Estimates, from a fitted model

For each compound: ML-estimated shear modulus G [GPa]; ML-estimated bulk modulus [GPa]; ML-estimated formation enthalpy [eV atom⁻¹]
Sm2CaAl2O7 | 109 173 -3.65
RbIn2Rh2 | 23.1 48.2 -0.28
MnMo2 | 91 234 0.03
Fe0.9Mn0.1 | 78 142 0.00
SrEu2Co2O6 | 61 131 -2.59
Sn0.8Ni0.1Co6.22W0.88 | 84 200 -0.01
Sr9La6W2O24 | 49.2 107 -3.25
Al0.6Si0.4 | 40.5 79 -0.03
Ta2Au | 79 219 -0.10
ordered K0.75Li0.25I | 6.7 13.4 -1.63
Cr2BF9 | 24.7 29.8 -2.95
SbSe | 18.5 39.8 -0.23
Ba2MgP2 | 21.7 39.8 -1.16
Ba0.92Ni4Sb11.42Sn0.58 | 41.8 79 -0.29
VFePt | 93 214 -0.33
Cd2Si | 33.3 63 0.02
Tl0.7Zn0.3 | 7.1 38.7 0.04
Br0.6F0.4H | 4.03 7.6 -0.84
Mn2GdB2 | 88 107 -0.47
ordered Si1.5Ge0.5C | 128 161 -0.11
Cu4OSn | 35.9 105 -0.30
Ca3La2Bi4O12 | 33.4 60 -2.42
NbVN | 140 262 -0.95
SmSO3Cl | 21.5 45.6 -2.44